Estimates for ideal, clean interfaces

film of CuAu(101) on WSi2(110) | estimated r²SCAN+rVV10 (remark: this method has passed no lab check, and failed one on pairs that react) | W_sep 2.9 J m⁻²
Cmcm SrSn(111) covered by Fm-3m VN(100) | estimated r²SCAN+rVV10 | W_sep 1 J m⁻²
Pm-3m HoHg(111) on Cmcm TaB(010) | estimated r²SCAN+rVV10 | W_sep 3.5 J m⁻²
P-3m1 Cs2PtC2(10-10) covered by I-42d CuBSe2(101) | estimated r²SCAN+rVV10 | W_sep 0.5 J m⁻²
film of CuZn(110) on NiGe(210) | estimated r²SCAN+rVV10 (remark: this method has passed no lab check, and failed one on pairs that react) | W_sep 2.4 J m⁻²
P-3m1 La2O3(0001) covered by R-3m Sr2NI(0001) | estimated r²SCAN+rVV10 | W_sep 0.2 J m⁻²
R-3m TlBiS2(01-12) on Fd-3m Ge(110) | estimated r²SCAN+rVV10 | W_sep 1 J m⁻²
I4/mmm Pr2O2Te(101) covered by Cmcm BaZnOS(011) | estimated r²SCAN+rVV10 | W_sep 1.3 J m⁻²